Approximate values from a learned model for known or invented materials (not calculations):

Ba₅Ag₂B₂Te₄O₁₈ in P1̄ by ML-r2SCAN meta-GGA -> elastic constant (C66) 23.3 GPa